Properties predicted by machine learning for known or invented materials (not calculations):

With ML-r2SCAN, we obtain for La3In4Sn5Au6 (P2) a modulus of rigidity of 25.4 GPa.
Calculations on Fm-3m Pt(100) on Ia-3 Y2O3(110) with ML-r2SCAN+rVV10 with HSE06 band edges (remark: this method failed a lab check) yield a φBn of 2.73 eV.
Calculations on the (-111) Na2MgSiTe4 surface (P1) with ML-r2SCAN+rVV10 yield a γ_surf of 0.33 J m⁻².
With ML-r2SCAN, we obtain for CaCrO4 (calcium chromate(VI)) (I41/amd) (temperature: 300) a κL (avg., isotopically pure, 300 K, r2SCAN-BTE) of 4.9 W/m·K.
Calculations on a neutral vacancy on the Zn sublattice in Pt2Zn (C2/m) (Zn-rich) with ML-r2SCAN yield an E_f of 1.91 eV.
With ML-r2SCAN+rVV10, we obtain for 2L-AgC2N2H2Se2Br (remark: this method failed a lab check) a work of separation W_sep of 0.283 J m⁻².
With an ML model of a dielectric-dependent hybrid + SOC, we obtain for the β-Al0.25In0.5Ga1.25O3/β-AlIn0.5Ga0.5O3 interface on a (001) β-Ga2O3 substrate (remark: this method failed a lab check) a valence band offset ΔEv (positive if lower in β-AlIn0.5Ga0.5O3) of 0.16 eV.
With ML-r2SCAN, we obtain for Dy2MnCdInPd4 (Pmma) a modulus of rigidity of 32.9 GPa.
With ML-HSE06 + SOC, we obtain for the AlSb/In0.375Al0.625As0.375Sb0.625 interface on a (001) GaSb substrate (remark: this method failed a lab check) a valence band offset ΔEv (positive if lower in In0.375Al0.625As0.375Sb0.625) of 0.02 eV.
With ML-r2SCAN with HSE06 band edges, we obtain for H in an interstitial position in Sr2Si (distrontium silicide) (Pnma) (in the growth environment that most promotes this defect) (remark: further charges may be stable) a defect formation energy with EF halfway between the VBM and CBM of 0.56 eV.
Calculations on Sr2RuIO6 (P-1) with ML-r2SCAN yield a formation energy of -1.79 eV/atom.
Calculations on the (0001) surface of Sr3(PO4)2 (R-3m) (from the bulk band edges) with ML-HSE06 yield an ionization potential (IP) of 5.33 eV.
With ML-r2SCAN, we obtain for BaZnPdAu (Pmmn) an estimated VBM–CBM gap of 0.00 eV.
Calculations on Cl solute in hcp Co at 500 K with ML-r2SCAN yield a Gibbs energy of GB segregation of -1.13 eV.
Calculations on Cs(110) deposited on FeBO3(10-11) with ML-r2SCAN+rVV10 (remark: this method failed a lab check) yield a W_sep of 1.34 J m⁻².
Calculations on the TiO2(112) (I41/amd)/K2Pt(110) interface with ML-r2SCAN+rVV10 with HSE06 band edges yield a valence band offset ΔEv (positive if lower in K2Pt) of -2.67 eV.
With ML-r2SCAN, we obtain for Li2GeS4 (P21/c) a modulus of rigidity of 12.0 GPa.
With ML-r2SCAN+rVV10, we obtain for MgSnSbAs (Cc) an average electron effective mass of 0.090 m_e.
Calculations on NaClO2·3H2O (P-1) with ML-HSE06 yield a high-frequency dielectric constant ε∞ of 2.15.
Calculations on C12H8F6S3 (P-1) with ML-r2SCAN+rVV10 yield an average electron effective mass of 4.2 m_e.
Calculations on glassy Si0.64Al0.27Y0.09O0.799N0.681 with ML-r2SCAN with HSE06's shift (remark: a learned potential made the glass; this method failed a lab check) yield an estimated Tauc gap of 4.92 eV.
Calculations on the (210) surface of Dy4Pd3AgAs4 (Pm) with an ML model of the study of adsorption in HSE06+D4 (starting from r2SCAN's structures) yield a HSE06+D4 adsorption energy of carbon of 3.41 eV.
Calculations on glassy 32.6La2O3·51.9TiO2·15.6Y2O3 with ML-r2SCAN (remark: a learned potential made the glass) yield a total dielectric constant (electronic + ionic) of 22.9.
Calculations on glassy 45.3Ta2O5·43.8SiO2·10.9Sc2O3 with ML-r2SCAN (remark: a learned potential made the glass) yield an estimated electronic gap counting tail states of 3.80 eV.